Compound, Method, Remark, Result
In0.3125Al0.5Ga0.1875As/Hg0.25Zn0.4375Cd0.3125S interface on a (001) AlAs0.25Sb0.75 substrate, ML-HSE06+SOC, this method failed a lab check, valence band offset (In0.3125Al0.5Ga0.1875As relative to Hg0.25Zn0.4375Cd0.3125S) 0.8 eV
In0.25Al0.1875Ga0.5625As/In0.6875Al0.3125As interface on a (001) AlAs0.1875Sb0.8125 substrate, ML-HSE06+SOC, this method failed a lab check, valence band offset (In0.25Al0.1875Ga0.5625As relative to In0.6875Al0.3125As) 0.2 eV
GaAs0.25P0.75/AlAs interface on a (001) InP substrate, ML-HSE06+SOC, this method failed a lab check, valence band offset (GaAs0.25P0.75 relative to AlAs) 0.4 eV
GaAs0.1875Sb0.8125/GaP interface on a (110) GaAs0.5P0.5 substrate, ML-HSE06+SOC, this method failed a lab check, valence band offset (GaAs0.1875Sb0.8125 relative to GaP) 1.5 eV
GaSb/AlAs0.5625Sb0.4375 interface on a (001) GaSb substrate, ML-HSE06+SOC, this method failed a lab check, valence band offset (GaSb relative to AlAs0.5625Sb0.4375) 0.6 eV
ZnS/Zn0.375Cd0.625S interface on a (110) ZnS substrate, ML-HSE06+SOC, this method failed a lab check, valence band offset (ZnS relative to Zn0.375Cd0.625S) -0.2 eV
AlAs/Al0.5Ga0.5As0.8125P0.1875 interface on a (001) GaAs substrate, ML-HSE06+SOC, this method failed a lab check, valence band offset (AlAs relative to Al0.5Ga0.5As0.8125P0.1875) -0.2 eV
InP/ZnSe interface on a (001) InP substrate, ML-HSE06+SOC, this method failed a lab check, valence band offset (InP relative to ZnSe) 0.2 eV
Si0.28125Ge0.71875/Ge0.96875Sn0.03125 interface on a (001) Si0.15625Ge0.84375 substrate, ML-HSE06+SOC, this method failed a lab check, valence band offset (Si0.28125Ge0.71875 relative to Ge0.96875Sn0.03125) -0.3 eV
Si0.875Ge0.125/In0.75Ga0.25As0.3125P0.6875 interface on a (110) Ge substrate, ML-HSE06+SOC, this method failed a lab check, valence band offset (Si0.875Ge0.125 relative to In0.75Ga0.25As0.3125P0.6875) 0.1 eV
Hg0.5625Cd0.4375S/In0.25Al0.75Sb interface on a (001) In0.75Al0.25As substrate, ML-HSE06+SOC, this method failed a lab check, valence band offset (Hg0.5625Cd0.4375S relative to In0.25Al0.75Sb) -1.3 eV
Ge/Si0.71875Ge0.28125 interface on a (001) Si0.5Ge0.5 substrate, ML-HSE06+SOC, this method failed a lab check, valence band offset (Ge relative to Si0.71875Ge0.28125) 0.7 eV
Cd0.125Mg0.875Se/In0.875Al0.125As interface on a (110) InAs substrate, ML-HSE06+SOC, this method failed a lab check, valence band offset (Cd0.125Mg0.875Se relative to In0.875Al0.125As) -1.6 eV
GaAs0.75Sb0.25/InAs0.125P0.5625Sb0.3125 interface on a (001) GaAs0.5625Sb0.4375 substrate, ML-HSE06+SOC, this method failed a lab check, valence band offset (GaAs0.75Sb0.25 relative to InAs0.125P0.5625Sb0.3125) -0.1 eV
Si0.875Ge0.03125Sn0.09375/AlAs0.3125P0.6875 interface on a (001) GaAs substrate, ML-HSE06+SOC, this method failed a lab check, valence band offset (Si0.875Ge0.03125Sn0.09375 relative to AlAs0.3125P0.6875) 0.8 eV
Al0.375Ga0.625P0.4375Sb0.5625/In0.125Al0.875As interface on a (110) GaSb substrate, ML-HSE06+SOC, this method failed a lab check, valence band offset (Al0.375Ga0.625P0.4375Sb0.5625 relative to In0.125Al0.875As) 0.5 eV
GaAs/GaAs interface on a (001) GaAs substrate, ML-HSE06+SOC, this method failed a lab check, valence band offset (first layer relative to the second layer) 0.0 eV
Al0.5625Ga0.4375As/GaP interface on a (001) GaAs substrate, ML-HSE06+SOC, this method failed a lab check, valence band offset (Al0.5625Ga0.4375As relative to GaP) 0.0 eV
In0.375Ga0.625As0.3125P0.6875/Al0.0625Ga0.9375As0.75Sb0.25 interface on a (001) Al0.6875Ga0.3125P substrate, ML-HSE06+SOC, this method failed a lab check, valence band offset (In0.375Ga0.625As0.3125P0.6875 relative to Al0.0625Ga0.9375As0.75Sb0.25) -0.7 eV
Zn0.5625Cd0.4375Se/ZnS0.375Te0.625 interface on a (001) GaSb substrate, ML-HSE06+SOC, this method failed a lab check, valence band offset (Zn0.5625Cd0.4375Se relative to ZnS0.375Te0.625) -0.5 eV
Si0.78125Sn0.21875/Si0.375Ge0.625 interface on a (001) GaAs substrate, ML-HSE06+SOC, this method failed a lab check, valence band offset (Si0.78125Sn0.21875 relative to Si0.375Ge0.625) -0.1 eV
Zn0.1875Mg0.8125Se0.6875Te0.3125/CdS0.4375Se0.5625 interface on a (110) InP substrate, ML-HSE06+SOC, this method failed a lab check, valence band offset (Zn0.1875Mg0.8125Se0.6875Te0.3125 relative to CdS0.4375Se0.5625) 0.2 eV
GaP0.3125Sb0.6875/AlAs0.1875Sb0.8125 interface on a (001) Ge substrate, ML-HSE06+SOC, this method failed a lab check, valence band offset (GaP0.3125Sb0.6875 relative to AlAs0.1875Sb0.8125) 0.2 eV
Si0.5Ge0.5/Si0.46875Ge0.4375Sn0.09375 interface on a (001) GaAs substrate, ML-HSE06+SOC, this method failed a lab check, valence band offset (Si0.5Ge0.5 relative to Si0.46875Ge0.4375Sn0.09375) -0.1 eV